Neural-network predictions for known or invented materials.

formula  symmetry  case  theory  remark  result
Na(110) on Y2SiO5(001) (X2 oxyorthosilicate structure)  -  -  ML-r2SCAN+rVV10 with HSE06 band edges  -  Schottky barrier height for electrons 1.93 eV
hexagonal BaCaAu2Ge2  P-6  -  ML-HSE06  -  estimated band-gap energy 0.00 eV
amorphous La31.4Hf4.5Si4.9O46.2N13  -  -  ML-r2SCAN+rVV10  a learned potential made the glass  material density 6.31 g/cm^3
Ba2PtO2  I4/mmm  (112) surface  ML-r2SCAN  -  ionization potential 2.78 eV
amorphous Ge-Zr-Ta-O (cation ratio Ge:Zr:Ta = 48:31:21)  -  -  ML-r2SCAN+rVV10  a learned potential made the glass  formation energy relative to the pure elements -2.59 eV per atom
Y3ZnS2  Immm  (001) surface  ML-r2SCAN  -  r2SCAN-calculated hydrogen adsorption energy ΔE_H -0.58 eV
triclinic Na26InNb7O32  P1  substitutional Mg impurity at the In site  ML-r2SCAN with HSE06 band edges  further charges may be stable  (0/-1) defect level above the top of the valence band 1.62 eV
D022 Ni3Al  -  (1 0 1) surface  ML-RPBE  -  adsorption energy of atomic carbon at the GGA-RPBE level 1.94 eV
rhombohedral KBa6SrBi3Te3  R3  (2-1-13) surface  ML-r2SCAN+rVV10  -  surface energy σ 0.56 J m-2
amorphous Fe80Ta12W8  -  -  ML-r2SCAN  a learned potential made the glass  material density 10.44 g/cm^3
NiB on 4H-SiC(0001)  -  -  ML-r2SCAN  -  specific interfacial energy 1.46 J m-2
face-centered cubic Zn  -  isolated Si impurity  ML-r2SCAN  -  enthalpy of dissolution of the solute from its elemental form 0.87 eV
HfRh on CdSe(0001)  -  -  ML-r2SCAN with HSE06 band edges  this method failed a lab check  Schottky barrier height for electrons -0.44 eV
amorphous germanium-arsenic-selenium-sulfur (6 at.% Ge, 5 at.% As, 73 at.% Se and 16 at.% S)  -  -  ML-r2SCAN  a learned potential made the glass  DC dielectric constant 7.6
La3Pd8Zn3  C2/m  neutral Zn vacancy, Zn-rich  ML-r2SCAN  -  E_f 1.53 eV
monoclinic Sr6Sn2Bi18Se  P21  -  ML-r2SCAN+rVV10  -  shear modulus of elasticity 13.0 GPa
cubic ZnMnCr4S8  F-43m  -  ML-r2SCAN  -  E_form -1.10 eV per atom
BiScO3/LaAlO3 heterojunction on a (001) KTaO3 substrate  -  -  an ML model of a dielectric-dependent hybrid + SOC  this method failed a lab check  conduction-band offset (LaAlO3 minus BiScO3) 0.88 eV
AuGa  Cmcm  neutral Ga vacancy, Ga-rich  ML-r2SCAN  -  E_f 0.56 eV
orthorhombic CaLaCuTe3  Cmcm  -  ML-r2SCANh  without LO-TO splitting  top zone-centre optical mode 176 cm-1
monoclinic Cu2Al2TeS3  C2  interstitial Ga atom  an ML model of the study of a defect (r2SCAN, against HSE06's band edges)  further charges may be stable  defect formation energy E_f (E_F at midgap, most favorable chemical potentials) 2.91 eV
tetragonal Hf3Mo2Au  P4/mmm  -  ML-r2SCAN  -  shear modulus of elasticity 45.7 GPa
La12Sn5S28  P1  -  ML-HSE06  -  estimated band-gap energy 2.50 eV
orthorhombic Y5AgIr9Rh5  Pmc21  -  ML-r2SCAN  -  bare plasma frequency ω_pl 3.06 eV
orthorhombic SnSb2Te4  Pnma  (1 0 1) surface  ML-r2SCAN  -  ionization potential 4.78 eV
tetragonal V4Si9Mo2As2Pd  P-4m2  -  ML-r2SCAN  -  B_0 187 GPa
orthorhombic RbTl2AuO2  Pnnm  -  ML-r2SCAN+rVV10  -  shear modulus of elasticity 10.9 GPa
monoclinic Rb3La2CeS6  C2/m  -  ML-r2SCAN+rVV10  -  E_form -2.18 eV per atom
GaAsP (37.5% P)/ZnSeTe (37.5% Te) heterojunction on a (110) GaAs substrate  -  -  ML-HSE06 + SOC  this method failed a lab check  conduction-band offset (ZnSe0.625Te0.375 minus GaAs0.625P0.375) 0.19 eV
PtGa2/Cd2SeTe(001) interface  -  -  ML-r2SCAN  -  specific interfacial energy 0.72 J m-2
crystalline Ti3ZrC4 electrode on a-Al2O3, with 4.5 interfacial O atoms per nm²  -  -  ML-r2SCAN  a learned potential made the glass  work per unit area to separate the interface without relaxation 2.88 J m-2
K0.5Na0.5NbO3/PbTi0.25Ge0.75O3 heterojunction on a (001) SrTiO3 substrate  -  -  an ML model of a dielectric-dependent hybrid + SOC  this method failed a lab check  conduction-band offset (PbTi0.25Ge0.75O3 minus K0.5Na0.5NbO3) 0.53 eV